# Values estimated by a neural network for known or invented materials (not calculations)

Within ML-r2SCAN+rVV10, Cmc21 MoP2(111) on an I4/mmm TiAl3(001) substrate (remark: this method failed a lab check) is found to have a work of separation W_sep of 3.3 J/m².

Fm-3m RbF(100) on Pnma MoO3(100), fit 2 was studied in ML-r2SCAN+rVV10 (remark: this method failed a lab check), where its work of separation W_sep equals 0.2 J/m².

I4/m CsAgO(110) on R-3m NaInS2(10-14) was studied in ML-r2SCAN+rVV10 (remark: this method failed a lab check), where its work of separation W_sep equals 0.4 J/m².

Pnnm CaBr2(100) on a F-43m BP(110) substrate was studied in ML-r2SCAN+rVV10 (remark: this method failed a lab check), where its work of separation W_sep equals 0.4 J/m².

Im-3m Na(111) on a P4/mmm NbRu(111) substrate was studied in ML-r2SCAN+rVV10 (remark: this method failed a lab check), where its work of separation W_sep equals 1.6 J/m².

Within ML-r2SCAN+rVV10, Fm-3m LiCl(100) on a Fm-3m Ni(111) substrate (remark: this method failed a lab check) is found to have a work of separation W_sep of 0.7 J/m².

Pa-3 ZnSe2(100) on a Pnma LaAsTe(001) substrate was studied in ML-r2SCAN+rVV10 (remark: this method failed a lab check), where its work of separation W_sep equals 0.9 J/m².

P-3m1 Ti2O(01-11) on a Cmcm Nb2B3(010) substrate, coincidence cell 3 was studied in ML-r2SCAN+rVV10 (remark: this method failed a lab check), where its work of separation W_sep equals 3.9 J/m².

R-3m KNdTe2(10-14) on a P21/m V2O5(001) substrate was studied in ML-r2SCAN+rVV10 (remark: this method failed a lab check), where its work of separation W_sep equals 0.7 J/m².

P-1 HfZrO4(001) [baddeleyite (001)] on Pnma Sb2Se3(100) was studied in ML-r2SCAN+rVV10 (remark: this method failed a lab check), where its work of separation W_sep equals 0.4 J/m².

P4/mmm MnGa(001) on a P-3m1 BaMg2Sb2(0001) substrate was studied in ML-r2SCAN+rVV10 (remark: this method failed a lab check), where its work of separation W_sep equals 1.6 J/m².

Within ML-r2SCAN+rVV10, P4/mmm K2PtCl4(100) on a P63/mmc Hf(10-11) substrate (remark: this method failed a lab check) is found to have a work of separation W_sep of 1.7 J/m².

Within ML-r2SCAN+rVV10, Fm-3m Au(111) on a Pnma YScO3(100) substrate (remark: this method failed a lab check) is found to have a work of separation W_sep of 1.0 J/m².

Im-3m V(111) on a R-3m YOF(0001) substrate was studied in ML-r2SCAN+rVV10 (remark: this method failed a lab check), where its work of separation W_sep equals 0.8 J/m².

Within ML-r2SCAN+rVV10, I4/mmm SrGa4(101) on a P42/mnm ZnF2(110) substrate (remark: this method failed a lab check) is found to have a work of separation W_sep of 1.1 J/m².

P213 ZrOS(100) on an I4/mmm K2HgO2(110) substrate was studied in ML-r2SCAN+rVV10 (remark: this method failed a lab check), where its work of separation W_sep equals 1.3 J/m².

Within ML-r2SCAN+rVV10, P63/mmc Cr2AlC(10-10) on a R-3m B6As(10-11) substrate (remark: this method failed a lab check) is found to have a work of separation W_sep of 2.3 J/m².

Fd-3m LaMg2(110) on a P42/mnm TiO2(100) substrate was studied in ML-r2SCAN+rVV10 (remark: this method failed a lab check), where its work of separation W_sep equals 2.1 J/m².

Within ML-r2SCAN+rVV10, Pm-3m ScPt(110) on Fm-3m UN2(110) (remark: this method failed a lab check) is found to have a work of separation W_sep of 2.9 J/m².

Fm-3m BaF2(111) on a Fm-3m Tl2PtCl6(111) substrate was studied in ML-r2SCAN+rVV10 (remark: this method failed a lab check), where its work of separation W_sep equals 0.3 J/m².

Within ML-r2SCAN+rVV10, P4/mmm Ba2Nb5O9(001) on a Pbam Ca2SnO4(010) substrate (remark: this method failed a lab check) is found to have a work of separation W_sep of 1.9 J/m².

Within ML-r2SCAN+rVV10, Cmcm CsCuO(100) on a P4/nmm SrTiN2(001) substrate, coincidence cell 2 (remark: this method failed a lab check) is found to have a work of separation W_sep of 0.5 J/m².

Within ML-r2SCAN+rVV10, Pnnm RuSb2(110) on P-6m2 NbN(10-10) (remark: this method failed a lab check) is found to have a work of separation W_sep of 1.1 J/m².

Within ML-r2SCAN+rVV10, P6/mmm CoSn(0001) on P-3m1 La2O3(0001) (remark: this method failed a lab check) is found to have a work of separation W_sep of 1.3 J/m².